Surrogate-model predictions

| compound | symmetry | case | method | result |
|---|---|---|---|---|
| HfZrO4 | Pc | complex of a N atom occupying an O site and a N_i interstitial, an ordered alloy | estimated HSE06 | binding energy (positive if they attract) (N_O(+1) + N_i(+2) → N_O–N_i(+3)) 1.55 eV |
| silicon | - | O in place of one Si atom paired with a Li interstitial | ML-estimated HSE06 | association energy for O_Si(-1) + Li_i(+1) + e⁻ → O_Si–Li_i(-1) 1.47 eV |
| germanium | - | substitutional In on the Ge site directly beside O at a site normally held by Ge | estimated HSE06 | complex binding energy with E_F at the valence band's top 1.64 eV |
| wurtzite GaN | P63mc | Ni interstitial beside Be at a Ga site | ML-estimated HSE06 | binding energy of the 0 complex 1.3 eV |
| rock-salt MgO | - | one Mg atom in place of a host O atom next to Ti substituting for Mg | estimated HSE06 | binding energy of the complex formed via Mg_O(+2) + Ti_Mg(+1) → Mg_O–Ti_Mg(+3) 0.03 eV |
| zircon-type hafnium silicate | - | Ga dopant on a Hf site next to a vanadium interstitial | estimated HSE06 | association energy ((Ga_Hf-vanadiumᵢ)⁴⁻ formed from Ga_Hf³⁻ + vanadiumᵢ¹⁻, positive means attraction) 0.47 eV |
| bixbyite In2O3 | Ia-3 | Ba_In substitution paired with lanthanum replacing an indium atom | ML-estimated HSE06 | binding energy of the pair in charge state 0 0.23 eV |
| 4H-SiC | - | complex of Ge at a Si site and an extra, interstitial Ni atom | ML-HSE06 | binding energy with the Fermi level at mid-gap 0.08 eV |